Estimates, from a fitted model

# ML-estimated Debye temperature [kelvin]; ML-estimated bulk modulus K [GPa]; ML-estimated average atomic volume [Å³]; ML-estimated ΔH_f [eV/atom]
Ca3Er2Ni6P6Sb2, 350 99 16.96 -1.0
AlSb5Si2, 240 51 26.7 -0.08
As2Ir4Lu4O17, 360 182 11.76 -2.2
Mn3Sb2, 230 43.3 19.58 -0.16
Tm0.97Li0.03, 190 44.5 30.0 -0.07
HfMnNbTiZr, 270 121 18.46 -0.14
NaAl2Ni, 390 66 16.71 -0.32
Ni2TeV, 240 126 14.28 -0.29
PrTaZr, 180 71 24.9 -0.02
Ba2CdCuF14La2, 300 61 14.65 -3.6
ORe2, 410 340 12.32 -0.51
SbP0.99As0.01PbSe4 [P2_1/c, No. 14], 170 28.5 27.1 -0.29
As3Co5Sr, 340 119 14.83 -0.42
Au2BaBi2, 130 57 27.6 -0.54
FGe3Sm, 280 77 19.24 -1.2
Ir0.464Rh0.36Se2I0.116, 240 92 20.1 -0.45
Cu4Sb12Y, 240 69 24.5 -0.18
CeSnO, 240 71 22.0 -2.4
BaRu4P12, 550 166 15.74 -0.65
MnSiAg2, 250 96 15.74 -0.01
HfV2In4 [I4/mmm], 300 102 19.32 -0.14
GeSb2Zn, 260 57 28.1 -0.08
S4SbSc6, 380 95 19.29 -1.8
NiV, 450 187 12.13 -0.13